Machine-learning estimates for possibly hypothetical materials:

ML-r2SCAN+rVV10 gives R-3m RbYS2(10-14) grown on F-43m gallium arsenide (111)B (remark: this method failed a lab check) a work of separation W_sep of 0.82 J/m².